Crystal & Symmetry & Theory & Rigidity modulus [GPa] \\
\hline
Fe2Nb6Ti2Sr13Ge3O39 & P1 & ML-r2SCAN+U & 74 \\
Mg4Pd4I3Br21 & Amm2 & ML-r2SCAN+rVV10 & 8.1 \\
Zn3Pt4Pr2 & Cmce & ML-r2SCAN & 39.3 \\
WPdVHf & P-4m2 & ML-PBEsol & 61 \\
Cr3Sc3Li4Sb2O16 & Cm & ML-r2SCAN+U & 76 \\
Sr3Y4Sn4 & Immm & ML-r2SCAN & 26.9 \\
Ru9Ag2CuAl3Y7 & Cmcm & ML-r2SCAN & 47.2 \\
ZrPuF7 & P21 & ML-r2SCAN+U+rVV10 & 24.2 \\
ZnRhCu & Cmcm & ML-r2SCAN & 61 \\
AlCd3Ag2 & P63/mmc & ML-r2SCAN+D4 & 28.6 \\
Co2NaAs2 & P-3m1 & ML-r2SCAN & 30.4 \\
HgGeO3 & R-3 & ML-r2SCAN & 35.8 \\
CoNiCu4K2S5 & I-4m2 & ML-r2SCAN & 27.0 \\
La2B8O15 & P2/c & ML-r2SCAN & 103 \\
Co2La3Ge4Te2 & C2 & ML-r2SCAN+rVV10 & 41.3 \\
Au2LaCa3 & Immm & ML-r2SCAN & 15.4 \\